Compound; Functional; Remark; Gravimetric density [g/cm3]
amorphous Sn53P25In15N7 oxide; ML-r2SCAN+rVV10; a learned potential made the glass; 5.3
melt-quenched amorphous ZrTaOx (Zr:Ta = 55:45); ML-r2SCAN+rVV10; a learned potential made the glass; 6.7
melt-quenched amorphous InGeZnOx (In:Ge:Zn = 69:16:15); ML-r2SCAN+rVV10; a learned potential made the glass; 6.4
melt-quenched amorphous Nb–Ge–Se (29 at.% Nb, 57 at.% Ge and 14 at.% Se); ML-r2SCAN+rVV10; a learned potential made the glass; 6.3